At the ML-DFT-r2SCAN level, the (10-10) surface of ZrTi5 (P-62m) shows a carbon adsorption energy calculated with the r²SCAN functional of -0.36 eV.

At the ML-RPBE level, the (001) surface of Co3Si4Sc2Pt6 (I4/mmm) shows a DFT (RPBE) adsorption energy for H* of -0.16 eV.

According to ML-RPBE, a (101)-oriented surface of CrHgPb₂O₆ (P1̄) has a DFT (RPBE) adsorption energy for H* of -0.28 eV.

According to ML-RPBE, the (102) surface of YVAg4O6 (I-4) has a DFT (RPBE) adsorption energy for Cl* of -0.12 eV.

At the ML model of the study of adsorption in HSE06+D4 (starting from r2SCAN's structures) level, a (001)-oriented surface of Al₂Pt₅Fe (P4/mmm) shows a HSE06+D4 adsorption energy of hydrogen of -0.63 eV.

According to ML-RPBE, a (201)-oriented surface of Ga₂Ta₄C (C2/m) has a DFT (RPBE) adsorption energy for H* of -0.93 eV.

According to ML-RPBE, the (010) surface of Be7HfTaO4N5 (Cc) has a DFT (RPBE) adsorption energy for C* of 3.69 eV.

According to an ML model of the study of adsorption in HSE06 (starting from r2SCAN's structures), a (110)-oriented surface of Si₁₁Co₅ (P4/mmm) has a HSE06-calculated hydrogen adsorption energy ΔE_H of -0.50 eV.

According to an ML model of the study of adsorption in HSE06+D4 (starting from r2SCAN's structures), a (130)-oriented surface of Zr₃SiS (Cmcm) has a HSE06+D4 adsorption energy of hydrogen of -1.49 eV.

According to an ML model of the study of adsorption in HSE06+D4 (starting from r2SCAN's structures), a (101)-oriented surface of Zn₄Fe₃Mn (P4/mmm) has a HSE06+D4 adsorption energy of fluorine of -1.37 eV.

According to an ML model of the study of adsorption in HSE06+D4 (starting from r2SCAN's structures), the (2-1-12) surface of La5AuSe4 (P312) has an energy of adsorption of CO from the D4-corrected HSE06 hybrid functional of -1.57 eV.

At the ML model of the study of adsorption in HSE06+D4 (starting from r2SCAN+rVV10's structures) level, the (101) surface of EuCu (Pnma) shows a HSE06+D4 adsorption energy of hydrogen of -0.70 eV.

At the ML-RPBE level, a (310)-oriented surface of OsNi₃₀Si₉ (Cm) shows an E_ads of OH (RPBE) of -0.23 eV.

According to ML-RPBE, the (201) surface of Fe2MnB2 (P4/mbm) has a DFT (RPBE) adsorption energy for H* of -0.50 eV.

At the ML-DFT-r2SCAN level, a (213̄1)-oriented surface of IrCa₆Sb₂ (P6̄2m) shows a hydrogen adsorption energy calculated with the r²SCAN functional of -0.98 eV.

At the ML-DFT-r2SCAN level, the (10-12) surface of WO3 (P6322) shows a *H₂O adsorption energy ΔE from r2SCAN of -1.07 eV.